Estimates for ideal, clean interfaces

Im-3m Ta(100) on F-43m ScPdSb(100)
functional: ML-r2SCAN+rVV10
remark: this method failed a lab check: work of separation
work of separation W$_{sep}$: 2.7 J m⁻²

Mg(0001) on B-ended W2B(001) (CuAl2 structure)
functional: ML-r2SCAN+rVV10
remark: this method has passed no lab check, and failed one on pairs that react
work of separation W$_{sep}$: 2.4 J m⁻²

B2 NdHg (111)/tetragonal CoPt (001) interface
functional: ML-r2SCAN+rVV10
work of separation W$_{sep}$: 3.5 J m⁻²

Pnma GaO2H(100) on R-3m Bi2Te2Se(0001)
functional: ML-r2SCAN+rVV10
work of separation W$_{sep}$: 0.2 J m⁻²

CrSi2-type NbGe$_{2}$ (10$\bar{1}$0)/orthorhombic Ti$_{9}$Se$_{2}$ (010) interface
functional: ML-r2SCAN+rVV10
work of separation W$_{sep}$: 2.5 J m⁻²

orthorhombic PtO$_{2}$ (010)/orthorhombic CaTiO$_{3}$ (100) interface
functional: ML-r2SCAN+rVV10
work of separation W$_{sep}$: 1.9 J m⁻²

I4/mcm Nb5Si3(100) on Fm-3m Al(111)
functional: ML-r2SCAN+rVV10
work of separation W$_{sep}$: 3.5 J m⁻²

hexagonal Ru (0001)/B2 SmRh (111) interface
functional: ML-r2SCAN+rVV10
work of separation W$_{sep}$: 3.7 J m⁻²

orthorhombic ZrGe$_{2}$ (010)/rhombohedral Ti$_{8}$C$_{5}$ (01$\bar{1}$2) interface
functional: ML-r2SCAN+rVV10
work of separation W$_{sep}$: 2.9 J m⁻²

LaInO$_{3}$ (010) (orthorhombic perovskite type)–RuAl (110) interface
functional: ML-r2SCAN+rVV10
remark: this method failed a lab check: a work of adhesion's change between two substrates
work of separation W$_{sep}$: 2.5 J m⁻²

Fd-3m MgRh2O4(110) on F-43m ScNiSb(110)
functional: ML-r2SCAN+rVV10
work of separation W$_{sep}$: 2.8 J m⁻²

monoclinic Ni$_{3}$Sn$_{4}$ (001)/cubic FeRh (100) interface
functional: ML-r2SCAN+rVV10
work of separation W$_{sep}$: 3.3 J m⁻²